Output of a DFT surrogate for materials that may not exist (not first-principles results):

[ML-r²SCAN+U and HSE06] Mn2V2O5(TeO3)2 (space group P21/m, monoclinic): high-frequency dielectric constant = 4.36
[an ML model of a dielectric-dependent hybrid + spin-orbit coupling] Ba0.5Pb0.5Hf0.25Sn0.75O3/Sr0.5Ba0.5Hf0.75Ti0.25O3 heterojunction, strained to Ba0.5Sr0.5Hf0.25Sn0.75O3 (001) (remark: this method failed a lab check): barrier height for electrons going from Ba0.5Pb0.5Hf0.25Sn0.75O3 to Sr0.5Ba0.5Hf0.75Ti0.25O3 = 0.02 eV
[ML-r²SCAN+rVV10 with HSE06 band edges] cubic TmAu (110) deposited on cubic magnesium germanide (111) (remark: this method failed a lab check; 4f levels left out): barrier height ΦBn = -0.01 eV
[ML-DFT-r2SCAN] RbPrZnSe3 (space group Cmcm, orthorhombic): effective mass of a hole (m*h) = 0.90 m_0
[ML-r²SCAN+rVV10] AgB3As2Te2 (space group P-1, triclinic): shear modulus = 34.3 GPa
[ML-r²SCAN+U and HSE06] Rb2NaWF6 (space group Fm-3m, cubic): high-frequency dielectric constant = 2.18
[ML-DFT-r2SCAN] Ca3Cu4Si4 (space group Immm), neutral Ca vacancy, Ca-rich: ΔEf = 3.45 eV
[ML-r²SCAN+rVV10 with HSE06 band edges] P-3m1 MgBr2(0001) on Immm K2PtS2(011): barrier height for holes going from MgBr2 to K2PtS2 = -4.27 eV
[ML-r²SCAN+rVV10] amorphous Hf0.35Al0.32Bi0.33O1.675 (remark: a learned potential made the glass): gravimetric density = 7.65 g/cm3
[ML-DFT-r2SCAN] BaHf4(AsO4)6 (space group R-3, rhombohedral): effective mass of electrons = 0.61 m_0
[ML-DFT-r2SCAN] WGa3 (space group P6/mmm, hexagonal): incompressibility = 136 GPa
[ML-r²SCAN and r²SCAN+rVV10] LaPS4 (space group P-1, triclinic): low-frequency dielectric constant = 9.0
[ML-r²SCAN+U] TiW2S8 (space group Cm) (remark: without LO-TO splitting): ω_max(Γ) = 507 cm^-1
[ML-r²SCAN+rVV10, quasi-harmonic to first order] Cs4VS7 (space group Pnma, orthorhombic): r2SCAN-calculated average linear thermal expansivity at T = 300 K = 28.6 ppm/K
[ML-r²SCANh] YbAlFe4O9 (space group P21): E_f = -2.33 eV per atom
[ML-DFT-r2SCAN] Ti3Zn2 (space group R-3m, rhombohedral), (10-11) slab: surface formation energy = 1.96 J/m2
[ML-DFT-HSE06] Wadsley–Roth Nb9O21(PO4) (space group I-4, tetragonal): predicted electronic band gap = 3.68 eV
[ML-DFT-r2SCAN] SrLa2Al9Ni3 (space group I-4m2, tetragonal): bare plasma frequency ωpl = 3.21 eV
[ML-DFT-r2SCAN] amorphous SiO2/HfO2 with an oxide layer of 50% Sc and 50% U (remark: a learned potential made the glass; this method failed a lab check; the HfO2 is largely crystalline): shift in threshold voltage = -0.145 V
[an ML model of a dielectric-dependent hybrid + spin-orbit coupling] BaHf0.5Ge0.5O3/Ba0.5Pb0.5Sn0.5Ti0.5O3 heterojunction, strained to SrZr0.5Sn0.5O3 (001) (remark: this method failed a lab check): barrier height for holes going from BaHf0.5Ge0.5O3 to Ba0.5Pb0.5Sn0.5Ti0.5O3 = -0.60 eV
[ML-DFT-r2SCAN] In11Sn (space group P6/mmm, hexagonal): intrinsic resistivity at 300 K = 19.5 uOhm cm
[ML-r²SCAN with HSE06's shift] amorphous Si0.55Ga0.45OxNy (N/(N+O) = 0.08) (remark: a learned potential made the glass; this method failed a lab check): predicted Tauc optical gap = 4.57 eV
[ML-r²SCAN and r²SCAN+rVV10] Ag2CdTiTe2Se2 (space group C2, monoclinic): low-frequency dielectric constant = 11.3
[ML-r²SCAN+D3] amorphous Ga82Ge8S2Se8 (remark: a learned potential made the glass): formation energy per atom = -0.43 eV per atom